Rough figures, taken from calculations and perturbed at random

approximate r2SCAN meta-GGA gives Mgᵢ diffusion in wurtzite BeO (No. 186) (q = +2) (remark: In r2SCAN a form with the displaced host atom further from the guest, or the host further rearranged, lies up to 0.2 eV below the lowest compact form) a 2D migration barrier in the (0 0 1) plane of 1.28 eV. approximate HSE06 hybrid DFT gives the Mg–vacancy complex (Mg_{Al}–V_{O}) in θ-Al₂O₃ (No. 12) a binding energy Eb for (Mg_{Al}-V_{O})[1-] from Mg_{Al}[1-] + V_{O}[0] (isolated defects minus complex) of 0.4 eV. approximate HSE06 hybrid DFT gives the N–Zr complex (N_{O}–Zr_{Ga}) in monoclinic Ga₂O₃ a charge-state transition level (1+/0) under the CBM of 2.04 eV. approximate HSE06 hybrid DFT predicts that Sn vacancy in rutile SnO2 (P42/mnm) (remark: v_Sn(-4) may not be converged; v_Sn can rearrange into a lower defect) has a charge-state transition level (3-/4-) referenced to the VBM of 2.31 eV. approximate HSE06 hybrid DFT predicts that the Sr–H complex (Sr_{Zr}–Hᵢ) in monoclinic ZrO₂ (No. 14) (remark: the host may rearrange around Sr_Zr–H_i(+1); the host may rearrange around Sr_Zr(0)) has a binding energy Eb for (Sr_{Zr}-Hᵢ)[1+] from Sr_{Zr}[0] + Hᵢ[1+] (isolated defects minus complex) of 0.43 eV. approximate r2SCAN meta-GGA predicts that vacancy-assisted diffusion of substitutional Sn on Nb sites in bcc Nb (No. 229) has a barrier to long-range migration in three dimensions of 1.04 eV. approximate HSE06 hybrid DFT predicts that Si on B's site next to interstitial H in h-BN (P63/mmc) has a binding energy Eb for (Si_{B}-Hᵢ)[0] from Si_{B}[1+] + Hᵢ[1-] (isolated defects minus complex) of 2.81 eV. approximate HSE06 hybrid DFT predicts that Ge on Si's site next to N on O's site in alpha-quartz SiO2 (P3221) has a charge-state transition level (2+/1+) referenced to the VBM of 0.19 eV. approximate r2SCAN meta-GGA gives Sᵢ diffusion in wurtzite AlN (No. 186) (q = -2) (remark: r2SCAN's barrier changed by +0.35 eV from the smaller supercell to the larger, so it may not be converged in the cell's size) a 2D migration barrier in the (0 0 1) plane of 1.14 eV. approximate r2SCAN meta-GGA predicts that Zn migration by the interstitial mechanism in GaSb (F-43m) (zinc-blende, charge 0) (remark: At the lowest form or the saddle a carrier is only weakly bound, and spreads over much of the supercell) has a barrier to long-range migration in three dimensions of 0.96 eV. approximate HSE06 hybrid DFT predicts that the Li–Be complex (Li_{Ga}–Beᵢ) in wurtzite GaN (remark: Li_Ga–Be_i(0) can rearrange into a lower defect; Li_Ga–Be_i(0) is lower with its parts further apart; Li_Ga–Be_i can rearrange into a lower defect) has a binding energy Eb for (Li_{Ga}-Beᵢ)[0] from Li_{Ga}[2-] + Beᵢ[2+] (isolated defects minus complex) of 3.72 eV. approximate HSE06 hybrid DFT predicts that As on Si's site next to P on C's site in 4H-SiC (P63mc) (remark: As_Si–P_C(0) can rearrange into a lower defect) has a binding energy Eb for (As_{Si}-P_{C})[0] from As_{Si}[1+] + P_{C}[1+] + 2 e⁻ (isolated defects minus complex) of 0.9 eV. approximate HSE06 hybrid DFT predicts that a substitutional In atom in diamond cubic Si (No. 227) has a charge-state transition level (0/1-) referenced to the VBM of 0.06 eV. approximate HSE06 hybrid DFT gives the Al–N complex (Al_{Hf}–N_{O}) in o-HfO₂ (No. 29) a binding energy Eb for (Al_{Hf}-N_{O})[1-] from Al_{Hf}[1-] + N_{O}[0] (isolated defects minus complex) of 0.96 eV. approximate r2SCAN meta-GGA gives vacancy-assisted diffusion of substitutional Be on Y sites in bixbyite Y₂O₃ (No. 206) (q = -4) (remark: The guest and the vacancy have formal charges of one sign, so they may repel, and be kept together only by the definition) a barrier to long-range migration in three dimensions of 2.86 eV. approximate HSE06 hybrid DFT gives Pdᵢ diffusion in bixbyite Sc₂O₃ (No. 206) (q = 0) a barrier to long-range migration in three dimensions of 0.81 eV.